Estimates, from a fitted model

Columns: ML-estimated bandgap [eV]; ML-estimated enthalpy of formation [eV/atom]; ML-estimated high-frequency dielectric constant
Cu1.99Zn1.03Sn0.99Se3.8S0.2 = 1.03 -0.49 8.8
BaNb4Sb4Pb2O23 = 3.11 -2.24 4.86
K0.01Na0.99AsSe2 = 1.82 -0.61 6.8
CsYbO2 = 4.24 -2.93 3.66
Cs2AgBi0.09Sb0.91Br6 = 2.14 -1.23 4.99
Cs2Sn0.91In0.11I5.89 (Fm-3m) = 1.20 -1.07 4.70
TiS0.8Se1.2 = 0.32 -1.32 15.5
Ca0.03Sn0.97O2 = 3.91 -2.02 3.92
Li0.6Be4SbAg0.4O7 = 4.08 -2.53 3.07
PrCsSiSe4 = 2.77 -1.48 5.2
CuSn0.97Pb0.03S2 = 1.24 -0.44 9.7
Sb0.59Bi0.41SeI (Pnma) = 1.44 -0.31 10.8
Ba5.75Cd0.25Ga2SnSe11 = 2.05 -1.63 5.6
Ba0.12Eu0.88O = 1.22 -3.13 6.9
La0.02Lu1.98O3 = 5.60 -3.90 3.60
SrHgSiSe4 = 2.59 -1.00 6.3